Approximate values from a learned model (not calculations).

At the ML-r2SCAN level, Ba₂CrCu₂As₄₂Pb (space group No. 2) shows an atomisation energy per atom including spin-orbit effects of 3.00 eV/atom.

At the ML-r2SCAN level, Cs3Mo(O2)4 (space group I-42m) shows an atomisation energy per atom including spin-orbit effects of 4.00 eV/atom.

At the ML-r2SCAN level, Li2Zn2Ta3O10 (space group I4/mmm) shows an atomisation energy per atom including spin-orbit effects of 5.93 eV/atom.

According to ML-r2SCAN, Sc₂ZnGe (space group No. 38) has an atomisation energy per atom including spin-orbit effects of 3.99 eV/atom.

According to ML-r2SCAN, RuAl₂Sn₄ (space group No. 63) has an atomisation energy per atom including spin-orbit effects of 3.69 eV/atom.

At the ML-r²SCAN+rVV10 level, YSb₂ (space group No. 64) shows an atomisation energy per atom including spin-orbit effects of 4.16 eV/atom.

According to ML-r²SCAN+rVV10, RbLi₂TeCl (space group No. 63) has an atomisation energy per atom including spin-orbit effects of 3.10 eV/atom.

According to ML-r²SCAN+rVV10, La₆Au₂Al (space group No. 69) has an atomisation energy per atom including spin-orbit effects of 4.49 eV/atom.

According to ML-r2SCAN, Ca₉ZnIn₅Ag₄Ru₂ (space group No. 65) has an atomisation energy per atom including spin-orbit effects of 2.98 eV/atom.

According to ML-r2SCAN, Na3HTe (space group Pm-3m) has an atomisation energy per atom including spin-orbit effects of 2.32 eV/atom.

At the ML-r2SCAN level, TlBaSrLuCu2O7 (space group Pm) shows an atomisation energy per atom including spin-orbit effects of 4.90 eV/atom.

At the ML-r2SCAN level, Sr₅Al₃Ga₃ (space group No. 160) shows an atomisation energy per atom including spin-orbit effects of 2.94 eV/atom.

At the ML-r²SCAN+rVV10 level, LiTa₂F₁₂ (space group No. 2) shows an atomisation energy per atom including spin-orbit effects of 5.08 eV/atom.

At the ML-r2SCAN level, ScNiRuSi₂ (space group No. 119) shows an atomisation energy per atom including spin-orbit effects of 5.61 eV/atom.

At the ML-r2SCAN level, ScGaO (space group No. 14) shows an atomisation energy per atom including spin-orbit effects of 5.48 eV/atom.

At the ML-r2SCAN level, CsGdTe₂As₆O₁₇ (space group No. 129) shows an atomisation energy per atom including spin-orbit effects of 4.30 eV/atom.

According to ML-r2SCAN, Cu₂SbSe (space group No. 187) has an atomisation energy per atom including spin-orbit effects of 3.17 eV/atom.

According to ML-r2SCAN, Y₂NiIr₉ (space group No. 123) has an atomisation energy per atom including spin-orbit effects of 6.19 eV/atom.

According to ML-r²SCAN+rVV10, Mg₂Al₂S₂Se₃ (space group No. 2) has an atomisation energy per atom including spin-orbit effects of 4.01 eV/atom.

According to ML-r²SCAN+rVV10, Pt3S4 (space group R-3m) has an atomisation energy per atom including spin-orbit effects of 4.57 eV/atom.

At the ML-r2SCAN level, SmLu7Cd8 (space group Pm-3m) shows an atomisation energy per atom including spin-orbit effects of 2.93 eV/atom.

According to ML-r2SCAN, MgPd₃In₂ (space group No. 123) has an atomisation energy per atom including spin-orbit effects of 3.74 eV/atom.

At the ML-r2SCAN level, AlTcIr₂ (space group No. 123) shows an atomisation energy per atom including spin-orbit effects of 6.14 eV/atom.

According to ML-r²SCAN+rVV10, Li₂TbHoPb₂Se₆ (space group No. 63) has an atomisation energy per atom including spin-orbit effects of 4.09 eV/atom.